Estimates for ideal, clean interfaces

Crystal; Functional; Remark; Result
Cd(0001) in contact with Ta₂C(0001); estimated r2SCAN+rVV10; this method has passed no lab check, and failed one on pairs that react; work of interfacial separation per unit area 2.83 J/m2
orthorhombic YSi(111)/orthorhombic SrHfO₃(001) interface; estimated r2SCAN+rVV10; this method failed a lab check: work of separation; interface separation energy 1.71 J/m2
Pm-3m HoMg(100) on R-3m CuCrO2(1-102); estimated r2SCAN+rVV10; this method failed a lab check: work of separation; interface separation energy 2.6 J/m2
CsCl-type SmRh(110)/trigonal TiS₂(0001) interface; estimated r2SCAN+rVV10; this method failed a lab check: work of separation; interface separation energy 1.95 J/m2